Estimated by a model fitted to DFT

Crystal & System & Method & Result \\
\hline
SiC & vacancy-mediated Li_Si (V_Si partner) in the +1 charge state, 3C & ML-r2SCAN & migration enthalpy 4.4 eV \\
crystalline InGaZnO4, with Ga and Zn ordered in rows & Al_Ga-As_O pair & estimated HSE06 & neutral-state association energy -0.05 eV \\